ML estimates for possibly hypothetical materials (not first-principles results):

ML-r2SCAN+rVV10 shifted to the HSE06 gap run on C13H13Cl2NO (#4) finished: direct absorption at 589 nm = 0 per μm
ML-r2SCAN + SOC run on GaSeBr (Pca21) finished: r2SCAN gap with the coupling = 2.8 eV